Output of a DFT surrogate for possibly hypothetical materials (not simulated directly):

We ran ML-r²SCAN+U on RuBi2Fe3Cs4O12 (C2, no. 5) and found that its spacing between the uppermost valence band and the next one of like spin is 0.036 eV.

We ran ML-r²SCAN+rVV10 on Zn2OSe (P4/nmm, no. 129) and found that its predicted smallest direct band-gap energy E_g,dir is 0.94 eV.

We ran ML-r2SCAN on NbTa2In2S6 (R32, no. 155) and found that its square root of the mean-square Fermi velocity is 4.10 ×10⁵ m/s.

When AlFe2CoAs (P4/mmm, no. 123) is calculated with ML-r2SCAN, the R(450 nm) is 49.0 %.